Values estimated by a neural network for possibly hypothetical materials (not calculations):

The (110) surface of Na2NH2 (C2) was studied in ML-r2SCAN+rVV10, where its specific surface energy equals 0.24 J m-2. a MgSe2 (110)/Ba2ZrS4 (101) stack was studied in ML-r2SCAN+rVV10 with HSE06 band edges, where its hole barrier from MgSe2 into Ba2ZrS4 equals 0.31 eV. Within ML-r2SCAN with HSE06 band edges, LaOs2 on top of InAlP2 (001) (remark: this method failed a lab check) is found to have a ΦBn of 0.78 eV. Within ML-DFT (r2SCAN), rhombohedral Ba3CaCr2O10 (R3m, No. 160) is found to have a formation energy from the elements of -2.66 eV per atom. Within ML-HSE06+SOC, the In0.125Ga0.875As0.8125Sb0.1875/GaAs1−xSbx (x = 0.6875) heterojunction grown on AlAs0.0625P0.9375(110) (remark: this method failed a lab check) is found to have a hole barrier from In0.125Ga0.875As0.8125Sb0.1875 into GaAs0.3125Sb0.6875 of -0.51 eV. Within ML-DFT (r2SCAN), a neutral Mg vacancy in Ba3MgIn3 (C2/m) (Mg-rich) is found to have a defect formation energy of 0.95 eV. VIr on top of GaN (000-1) was studied in ML-DFT (r2SCAN), where its energy per unit interface area equals 1.06 J m-2. LaOCl (001) deposited on CdCN2 (01-12) was studied in ML-r2SCAN+rVV10 (remark: this method failed a lab check), where its work per unit area to separate the interface into two free surfaces equals 0.35 J m-2. La4PTe2S (P2/m) was studied in ML-r2SCAN+rVV10, where its shear modulus equals 38.2 GPa. TiRe on top of ZnTe (110) was studied in ML-DFT (r2SCAN), where its energy per unit interface area equals 0.68 J m-2. Within ML-DFT (r2SCAN), monoclinic Y(HF)(AlF4)2F (P21/m, No. 11) is found to have an average electron effective mass of 1.27 m₀. hexagonal Lu3CuAl3Si2 (P-62m, No. 189) was studied in ML-DFT (PBEsol), where its intrinsic resistivity at 300 K equals 27.3 μΩ·cm. a Cu2CdGeS4 (010)/BaCu2O2 (001) stack, lattice match 2 was studied in ML-r2SCAN+rVV10 with HSE06 band edges, where its hole barrier from Cu2CdGeS4 into BaCu2O2 equals -0.37 eV. the YLuO3/YScO3 heterojunction grown on LaAlO3(001) was studied in an ML model of a dielectric-dependent hybrid+SOC (remark: this method failed a lab check), where its hole barrier from YLuO3 into YScO3 equals 0.47 eV. Within ML-DFT (r2SCAN), a RuCd gate on a-SiO2 (remark: a learned potential made the glass; this method failed a lab check) is found to have an eWF of 3.77 eV. orthorhombic Nb2CoP2 (010) (Immm, No. 71) was studied in ML-RPBE, where its ΔE_N (RPBE) equals -0.93 eV. Within ML-r2SCAN+rVV10, TiAl (001) deposited on GaAs (110) (remark: this method failed a lab check) is found to have a work per unit area to separate the interface into two free surfaces of 3.06 J m-2. the PbTiO3/KNbO3 heterojunction grown on CaSnO3(001) was studied in an ML model of a dielectric-dependent hybrid+SOC (remark: this method failed a lab check), where its hole barrier from PbTiO3 into KNbO3 equals 1.10 eV. A neutral N vacancy in C2H12B2N2 (P21/c) (N-rich) was studied in ML-r2SCAN+rVV10, where its defect formation energy equals 3.76 eV. Within ML-G0W0 with spin-orbit coupling, orthorhombic BaSc2S4 (C222, No. 21) is found to have an estimated electronic band gap of 2.59 eV. Within ML-DFT (r2SCAN), orthorhombic SrMnCo9CN3 (Cmcm, No. 63) is found to have a shear modulus of 81 GPa. rhombohedral FeSbO3 (R-3, No. 148) was studied in ML-r2SCAN+U, where its shear modulus equals 20.7 GPa. orthorhombic Li5MnCl8 (Cmmm, No. 65) was studied in ML-hybrid DFT (HSE06), where its estimated electronic band gap equals 2.20 eV. Within ML-r2SCAN+rVV10, monoclinic K2Cu2PuTe4 (C2/m, No. 12) (remark: without LO-TO splitting) is found to have a top zone-centre optical mode of 187 1/cm. Within ML-r2SCAN+rVV10 with HSE06 band edges, Pm-3m Ti3AlN(100) on Cmcm Sr2Ta2O7(010) (remark: this method failed a lab check) is found to have a ΦBn of -0.05 eV. Nb on Hf's site in MgHfN2 (P3m1) was studied in ML-r2SCAN with HSE06 band edges (remark: further charges may be stable), where its E(+/0) - E_VBM equals 2.51 eV. Within ML-DFT (r2SCAN), tetragonal TmPd4Rh3 (P4/mmm, No. 123) (remark: 4f levels left out) is found to have an estimated electronic band gap of 0.00 eV. Within ML-DFT (r2SCAN), triclinic BaLu2Ga12O19 (-111) (P1, No. 1) is found to have an ionization energy of 5.43 eV. pyrochlore Eu2Sn2O7 was studied in ML-DFT (r2SCAN), where its K0 equals 179 GPa. A missing Ti atom in triclinic Mg4Ti5MoO16 (P1, No. 1) was studied in ML-r2SCAN with HSE06 band edges (remark: further charges may be stable), where its E(+/0) - E_VBM equals 0.81 eV. MgH2P2O6·4H2O (P-1) was studied in ML-r2SCAN+rVV10, where its formation energy from the elements equals -1.60 eV per atom. Cu2CdGeS4 (010) deposited on PtF4 (110) was studied in ML-r2SCAN+rVV10 (remark: this method failed a lab check), where its work per unit area to separate the interface into two free surfaces equals 0.93 J m-2.